Surrogate-model predictions

Calculations on Mo₃B₂(110) on GaP(110) with surrogate r2SCAN+rVV10 (remark: this method failed a lab check: work of separation) yield a work of separation of 3.1 J/m².

With surrogate r2SCAN+rVV10, we obtain for SnTe(100) on GdInO₃(101̄0) a work of separation of 0.9 J/m².

Calculations on YbSi₂(101̄1) on RbDyO₂(101̄1) with surrogate r2SCAN+rVV10 (remark: this method failed a lab check: work of separation) yield a work of separation of 0.8 J/m².

With surrogate r2SCAN+rVV10, we obtain for Fm-3m Pb(111) on Fm-3m Ir(111) a work of separation of 3 J/m².

With surrogate r2SCAN+rVV10, we obtain for Pd(001) on Ta2C(0001) (anti-CdI2 structure) (remark: this method has passed no lab check, and failed one on pairs that react) a work of separation of 5.9 J/m².

Calculations on PdCoO₂(0001) on Ti₂GaC(0001) with surrogate r2SCAN+rVV10 yield a work of separation of 7 J/m².

Calculations on ZrAl₃(101) on InS(010) with surrogate r2SCAN+rVV10 (remark: this method failed a lab check: work of separation) yield a work of separation of 2.1 J/m².

Calculations on c-BN(111)A on SiO₂(101) [I4̄2d] with surrogate r2SCAN+rVV10 yield a work of separation of 3.4 J/m².

Calculations on Fd-3m ZrW2(110) on Im-3m Cr(110) with surrogate r2SCAN+rVV10 yield a work of separation of 4.6 J/m².

With surrogate r2SCAN+rVV10, we obtain for Ge₃N₄(101̄0) on Rb₂Se(110) a work of separation of 1.8 J/m².

With surrogate r2SCAN+rVV10, we obtain for NaTmS₂(101̄4) on AgLaOS(001) a work of separation of 1.2 J/m².

Calculations on Nb₅N₆(0001) on Au(111) with surrogate r2SCAN+rVV10 yield a work of separation of 2.6 J/m².

Calculations on AlInP₂(100) [zincblende (110)] on Sr₂In₂O₅(100) with surrogate r2SCAN+rVV10 yield a work of separation of 2.9 J/m².

With surrogate r2SCAN+rVV10, we obtain for Cu₃Au(111) on CoPt(001) a work of separation of 3.4 J/m².

Calculations on Au(111) on AlF₃(0001) with surrogate r2SCAN+rVV10 (remark: this method failed a lab check: work of separation) yield a work of separation of 0.3 J/m².

With surrogate r2SCAN+rVV10, we obtain for Al(111) on Ba₂PbO₄(112) (remark: this method failed a lab check: work of separation) a work of separation of 2.7 J/m².

With surrogate r2SCAN+rVV10, we obtain for TaGe₂(0001) on BaCu₂Se₂(001) (remark: this method failed a lab check: work of separation) a work of separation of 1.9 J/m².

With surrogate r2SCAN+rVV10, we obtain for CdCN₂(011̄2) on GeAsSe(001) a work of separation of 0.3 J/m².

With surrogate r2SCAN+rVV10, we obtain for Ni₃S₂(101̄1) on TaC(100) a work of separation of 1.5 J/m².

Calculations on NbSi₂(0001) on Li(110) with surrogate r2SCAN+rVV10 yield a work of separation of 1.9 J/m².

With surrogate r2SCAN+rVV10, we obtain for TiAl(101) on Rb₂O(111) (remark: this method failed a lab check: work of separation) a work of separation of 0.5 J/m².

With surrogate r2SCAN+rVV10, we obtain for PbF₂(111) on TiO₂(110) [P4₂/mnm] a work of separation of 1 J/m².

With surrogate r2SCAN+rVV10, we obtain for LiF(100) on NdPdBi(110) a work of separation of 0.4 J/m².

With surrogate r2SCAN+rVV10, we obtain for Cu3Au(111) on YOF(0001) (rhombohedral oxyfluoride structure) (remark: this method failed a lab check: a work of adhesion's change between two substrates) a work of separation of 0.4 J/m².

Calculations on FeRh(110) on PtSi(100) with surrogate r2SCAN+rVV10 yield a work of separation of 3.4 J/m².

Calculations on Nb₄O₅(100) on CoAl(110) with surrogate r2SCAN+rVV10 yield a work of separation of 3.4 J/m².

With surrogate r2SCAN+rVV10, we obtain for Pd(001) on top of B-terminated ScB₂(0001) (remark: this method has passed no lab check, and failed one on pairs that react) a work of separation of 4.9 J/m².

With surrogate r2SCAN+rVV10, we obtain for SrZn₂P₂(0001) on tetragonal HfO₂(100) a work of separation of 1.3 J/m².

Calculations on Mg(0001) on TiGa₃(001) with surrogate r2SCAN+rVV10 yield a work of separation of 2.1 J/m².

With surrogate r2SCAN+rVV10, we obtain for HoTe(100) on Ir₃Ge₇(100) a work of separation of 1.6 J/m².

With surrogate r2SCAN+rVV10, we obtain for P6/mmm YSi2(10-10) on I4/mmm SrO2(001) (remark: this method failed a lab check: work of separation) a work of separation of 2.7 J/m².

With surrogate r2SCAN+rVV10, we obtain for YIr₂(110) on Sc₃InN(110) a work of separation of 3.5 J/m².